Learned estimates of DFT results.

formula & symmetry & method & half the trace of the surface stress tensor (tensile positive) [N/m] \\
\hline
C2FY2(1 0 1) slab & C2/c & ML-r2SCAN & 0.8 \\
As2Se(01-11) slab & P-3m1 & ML-r²SCAN+rVV10 & 0.4 \\